1. Ca₈Cu₇P₈Au in #91: ML-r²SCAN lattice vibrational free energy at 50 K 34 meV/atom
2. LaB₅S₉ in #14: ML-r²SCAN lattice vibrational free energy at 50 K 73 meV/atom